## interface of Sr0.5Pb0.5TiO3 with Ba0.5Ca0.5HfO3 (substrate: BaHf0.25Ti0.75O3(001))
an ML model of a dielectric-dependent hybrid+SOC results
remark: this method failed a lab check
hole barrier from the first layer into the second: 1.43 eV

## interface of sodium antimonate with KNb0.5Sb0.5O3 (substrate: LaAlO3(001))
an ML model of a dielectric-dependent hybrid+SOC results
remark: this method failed a lab check
hole barrier from the first layer into the second: -0.48 eV

## interface of calcium zirconate with potassium niobate (substrate: La0.5Bi0.5Al0.75Sc0.25O3(001))
an ML model of a dielectric-dependent hybrid+SOC results
remark: this method failed a lab check
hole barrier from the first layer into the second: -0.23 eV

## interface of KTa0.25Nb0.75O3 with LaGa0.25Sc0.75O3 (substrate: KTa0.25Nb0.75O3(001))
an ML model of a dielectric-dependent hybrid+SOC results
remark: this method failed a lab check
hole barrier from the first layer into the second: 0.03 eV

## interface of BaZr0.5Sn0.5O3 with BiGaO3 (substrate: KTa0.5Nb0.5O3(001))
an ML model of a dielectric-dependent hybrid+SOC results
remark: this method failed a lab check
hole barrier from the first layer into the second: -1.38 eV

## interface of silver tantalate with BiGaO3 (substrate: Sr0.5Ca0.5TiO3(001))
an ML model of a dielectric-dependent hybrid+SOC results
remark: this method failed a lab check
hole barrier from the first layer into the second: -0.25 eV

## interface of potassium niobate with Na0.5Ag0.5TaO3 (substrate: PrScO3(001))
an ML model of a dielectric-dependent hybrid+SOC results
remark: this method failed a lab check
hole barrier from the first layer into the second: -0.19 eV

## interface of β-Al0.5In0.5GaO3 with β-Ga2O3 (substrate: β-Al1.25In0.25Ga0.5O3(−201))
an ML model of a dielectric-dependent hybrid+SOC results
remark: this method failed a lab check
hole barrier from the first layer into the second: 0.45 eV

## interface of PbHf0.25Sn0.75O3 with lead titanate (substrate: SrTiO3(001))
an ML model of a dielectric-dependent hybrid+SOC results
remark: this method failed a lab check
hole barrier from the first layer into the second: -0.46 eV

## interface of strontium hafnate with silver niobate (substrate: SrZrO3(001))
an ML model of a dielectric-dependent hybrid+SOC results
remark: this method failed a lab check
hole barrier from the first layer into the second: -1.26 eV

## interface of La0.5Y0.5Al0.25Sc0.75O3 with lanthanum lutetium oxide (substrate: PbTiO3(001))
an ML model of a dielectric-dependent hybrid+SOC results
remark: this method failed a lab check
hole barrier from the first layer into the second: -0.40 eV

## interface of potassium tantalate with PbSn0.5Ti0.5O3 (substrate: BiAl0.75Ga0.25O3(001))
an ML model of a dielectric-dependent hybrid+SOC results
remark: this method failed a lab check
hole barrier from the first layer into the second: -1.22 eV

## interface of PbZr0.5Sn0.5O3 with silver niobate (substrate: Sr0.5Ca0.5Hf0.25Sn0.75O3(001))
an ML model of a dielectric-dependent hybrid+SOC results
remark: this method failed a lab check
hole barrier from the first layer into the second: -0.12 eV

## PbTiO3/PbSn0.5Ti0.5O3 on Ba0.5Pb0.5HfO3(001)
an ML model of a dielectric-dependent hybrid+SOC results
remark: this method failed a lab check
hole barrier from the first layer into the second: 0.28 eV

## CaSnO3/PbZr0.75Sn0.25O3 on Ba0.5Pb0.5HfO3(001)
an ML model of a dielectric-dependent hybrid+SOC results
remark: this method failed a lab check
hole barrier from the first layer into the second: -1.26 eV

## interface of lead metastannate with LaAl0.25Lu0.75O3 (substrate: PrScO3(001))
an ML model of a dielectric-dependent hybrid+SOC results
remark: this method failed a lab check
hole barrier from the first layer into the second: 0.08 eV